Q: What does ML-DFT (r2SCAN) give for the (0001) surface of AuCoPtSn (R-3m)?
A: The adsorption energy of O by r2SCAN is 2.7 eV.